Zr₅Te₄/AlGaSb₂(110) Schottky contact by ML-r2SCAN with HSE06 band edges (remark: this method failed a lab check) -> Ec − EF at the interface 0.52 eV
Sr₀.₅Pb₀.₅Hf₀.₂₅Ge₀.₇₅O₃–YAl₀.₇₅In₀.₂₅O₃ heterointerface, coherently strained to (001)-oriented Sr₀.₅Pb₀.₅Hf₀.₂₅Ge₀.₇₅O₃ by an ML model of a dielectric-dependent hybrid+SOC (remark: this method failed a lab check) -> conduction band offset ΔEc (positive if lower in Sr₀.₅Pb₀.₅Hf₀.₂₅Ge₀.₇₅O₃) 2.49 eV